Estimates, from a fitted model

Table. ML-estimated band gap [eV].
lanthanum thallium telluride (LaTlTe2) = 1.26
potassium cesium fluoride (K0.2Cs0.8F) = 9.62
HfS0.23Se1.77 = 1.16
zinc cadmium oxide (Zn0.94Cd0.06O) = 3.05
O7ReSZn2 = 3.54
chromium scandium silver selenide (Cr0.97Sc0.03AgSe2) = 0.53
nickel molybdenum tungsten oxide (NiMo0.5W0.5O4) = 2.12
AgBr0.25Cl0.75 = 2.90